SrNiSe$_{2}$ [Cmcm, orthorhombic] by ML-r²SCAN → orientation-averaged linear expansion coefficient α(300 K) 16.2 10⁻⁶/K
CsCoScF$_{6}$ [C2/m, monoclinic] by ML-r2SCAN+U → ΔH$_{f}$ -3.41 eV per atom